ML estimates for known or invented materials (not calculations):

Compound; Symmetry; Case; Method; Remark; Result
Al4 O9 Zn3; R-3m, #166; Zn-site vacancy, under the most favorable growth conditions for the defect; ML-r²SCAN with HSE06 band edges; further charges may be stable; formation energy with the Fermi level at midgap 1.48 eV
Al2 Ni1 Pt6; Fmmm, #69; -; ML-r²SCAN; -; shear modulus 79 GPa
Ba3Pd4Al4; Immm; -; ML-r²SCAN; -; enthalpy of formation -0.63 eV atom⁻¹
Cl1 F1 In2; P-1, #2; -; ML-r²SCAN+rVV10; -; me* 0.38 m0
Ge9 O8 Pb3; R-3m, #166; (10-14) surface; ML-r²SCAN+rVV10; -; ionisation energy 4.49 eV
ordered Cd0.5Zn0.5SiP2; I-4, #82; substitutional In impurity at the Cd site; ML-r²SCAN with HSE06 band edges; further charges may be stable; (0/+) charge transition level above the VBM 2.08 eV
Ag2 F12 K2 Pd1 Pt1; P-1, #2; -; ML-r²SCAN0; without LO-TO splitting; highest Γ-point phonon frequency 621 cm^-1
Ga2 La5 Zn1; I4/mcm, #140; (100) surface; an ML model of the study of adsorption in HSE06+D4 (starting from r²SCAN's structures); -; ΔE_S* (HSE06+D4) -3.88 eV